According to ML-r²SCAN, the orthorhombic AuInS2(1 2 0) surface (space group Pccm) (from the bulk band edges) has an IP of 6.0 eV.
According to ML-r2SCAN+rVV10 with HSE06 band edges, the magnesium(0001)/carbon(111) (diamond structure) interface has an n-type barrier height of 3.8 eV.
According to ML-r²SCAN, the (001) surface of SrAg2MnPHF4 (space group P4/nmm) has an IP of 4.3 eV.
At the ML-r2SCAN+U level, tetragonal Ac2Mn2O7Ra (space group I4/mmm) shows a plasma energy of 2.2 eV.
According to ML-r2SCAN+rVV10, tetragonal Cl3CoFr (space group I4/mmm) has a modulus of rigidity of 14 GPa.
At the ML-r2SCAN+rVV10 with HSE06 band edges level, a scandium digermanide (010) contact on zinc orthostannate (010) [spinel (110)] (remark: this method failed a lab check) shows an n-type barrier height of -0.2 eV.
At the ML-HSE level, C17H12FNO (space group P-1) shows a predicted energy gap of 3.4 eV.
According to ML-r²SCAN, rhombohedral AlO6Tm3 (space group R-3) (temperature: 300 K) has a monoisotopic lattice thermal conductivity of 13 W/mK.
According to ML-r2SCAN+rVV10, boron-tellurium-sulfur glass (44 at.% B, 26 at.% Te and 30 at.% S) (remark: a learned potential made the glass) has a Young modulus of 35 GPa.
According to ML-r2SCAN+rVV10, a (1 1 0)-oriented surface of orthorhombic BiSe (bismuth monoselenide) (space group Pnnm) has a surface energy γ of 0.3 J/m^2.
At the ML-r2SCAN+rVV10 level, a film of potassium chloride (100) on PdP2O6(010) (remark: this method failed a lab check) shows a work of separation per unit area of 0.2 J/m^2.
According to ML-r2SCAN+rVV10 with HSE06 band edges, a nickel ditelluride (0001) contact on ScPtSb(110) (remark: this method failed a lab check) has an n-type barrier height of 0.8 eV.
At the ML-HSE level, triclinic Ba2P4SiTi (space group P-1) shows a predicted energy gap of 1.2 eV.
At the ML-r2SCAN+U level, CuV2(Si2O7)2 (space group P21/c) shows an electron band mass of 24 mₑ.
According to ML-r²SCAN, a neutral O vacancy in LaFeO5 (space group P-1) (O-rich) has an E_form of 0.2 eV.
At the ML-r2SCAN+rVV10 level, triclinic C12H24CaN10O10 (space group P-1) shows an electron band mass of 10 mₑ.